Machine-learning estimates, not calculations

Crystal; Symmetry; Case; Theory; Remark; Result
4H-SiC; P63mc; F on Si's site next to O on C's site; ML-predicted hybrid DFT (HSE06); shallow levels aren't counted; charge-state transition level (3+/2+) referenced to the VBM 0.49 eV
β-gallium oxide; C2/m, no. 12; Al_Ga–Mo_Ga complex; estimated hybrid DFT (HSE06); -; binding energy for Fermi level at the host's own trapped hole's level (positive = bound) -0.08 eV
cubic yttrium oxide; -; defect pair of P incorporated on the Y sublattice and vanadium in an interstitial position; ML-hybrid DFT (HSE06); shallow levels aren't counted; charge-state transition level (+/0) under the CBM 1.59 eV
HfZrO4 (HZO); Pc, no. 7; Sc_Hf–Mn_i complex, ordered alloy phase; ML-predicted hybrid DFT (HSE06); shallow levels aren't counted; charge-state transition level (4+/3+) referenced to the VBM 1.1 eV
cubic indium oxide; -; Sr_In–N_i complex; ML-predicted hybrid DFT (HSE06); shallow levels aren't counted; charge-state transition level (0/−) referenced to the VBM 2.48 eV
InGaZnO4 (IGZO); P2/m, no. 10; Fe_Zn–N_i complex, ordered alloy phase; surrogate hybrid DFT (HSE06); -; binding energy for n-type limit, EF = Ec (positive = bound) 0.5 eV
alpha-gallium nitride; -; Mg_Ga–Cu_i complex; ML-hybrid DFT (HSE06); shallow levels aren't counted; charge-state transition level (+/0) referenced to the VBM 1.2 eV
bcc tungsten; Im-3m, no. 229; vacancy-assisted diffusion of substitutional Mn on W sites; ML-DFT (r2SCAN); -; migration barrier 1.96 eV
diamond cubic silicon; -; Ga_Si–Pd_Si complex; ML-estimated hybrid DFT (HSE06); -; binding energy for neutral defects (positive = bound) 1.16 eV
monoclinic hafnium oxide; P21/c, no. 14; Lu_Hf–Fe_i complex; ML-hybrid DFT (HSE06); shallow levels aren't counted; charge-state transition level (+/0) referenced to the VBM 2.6 eV
hafnon (hafnium silicate); -; La_Si–Mg_Si complex; estimated hybrid DFT (HSE06); -; binding energy for (La_Si–Mg_Si)^{0} from La_Si^{0} + Mg_Si^{0} (positive = bound) 1.24 eV
m-zirconia; -; Mg_Zr–O_i complex; ML-estimated hybrid DFT (HSE06); -; binding energy for (Mg_Zr–O_i)^{0} from Mg_Zr^{0} + O_i^{0} (positive = bound) 1.25 eV
zinc-blende gallium antimonide; F-43m, no. 216; vacancy-assisted diffusion of substitutional Mo on Ga sites, q = -2; ML-DFT (r2SCAN); -; migration barrier 1.79 eV
wurtzite AlN; P63mc; Nb on Al's site next to interstitial Cr; ML-estimated hybrid DFT (HSE06); -; binding energy for (Nb_Al–Cr_i)^{+} from Nb_Al^{0} + Cr_i^{+} (positive = bound) 1.17 eV
cubic aluminum arsenide; -; C_As–S_As complex; ML-predicted hybrid DFT (HSE06); -; binding energy for (C_As–S_As)^{0} from C_As^{-} + S_As^{+} (positive = bound) 0.36 eV
alpha-quartz germanium dioxide; -; Hf_Ge–Na_Ge complex; ML-estimated hybrid DFT (HSE06); -; binding energy for n-type limit, EF = Ec (positive = bound) 0.25 eV
θ-Al2O3; C2/m; Se on O's site next to a vacancy of Al; ML-hybrid DFT (HSE06); -; binding energy for (Se_O–Vac_Al)^{2+} from Se_O^{2+} + Vac_Al^{0} (positive = bound) 6.28 eV
C (carbon); Fd-3m, no. 227; Re_C–Mn_i complex; ML-hybrid DFT (HSE06); shallow levels aren't counted; charge-state transition level (+/0) under the CBM 2.01 eV
cubic scandium oxide; -; Ca_Sc–Cd_Sc complex; estimated hybrid DFT (HSE06); shallow levels aren't counted; charge-state transition level (0/−) under the CBM 4.51 eV
zinc-blende ZnS; F-43m, no. 216; Ba_Zn–Vac_Zn complex; ML-hybrid DFT (HSE06); -; binding energy for neutral defects (positive = bound) 1.09 eV
low quartz (silica); -; Ga_Si–Zn_Si complex; estimated hybrid DFT (HSE06); shallow levels aren't counted; charge-state transition level (−/2−) referenced to the VBM 2.88 eV
zinc-blende gallium phosphide; F-43m, no. 216; interstitial La (La_i) diffusion, q = +3; estimated DFT (r2SCAN); -; migration barrier 1.43 eV
zinc-blende gallium arsenide; F-43m, no. 216; In_Ga–P_Ga complex; surrogate hybrid DFT (HSE06); -; binding energy for (In_Ga–P_Ga)^{2+} from In_Ga^{0} + P_Ga^{2+} (positive = bound) 0.05 eV
beta-silicon nitride; P63/m, no. 176; O_N–Sr_Si complex; estimated hybrid DFT (HSE06); -; binding energy for (O_N–Sr_Si)^{2+} from O_N^{+} + Sr_Si^{+} (positive = bound) 1.19 eV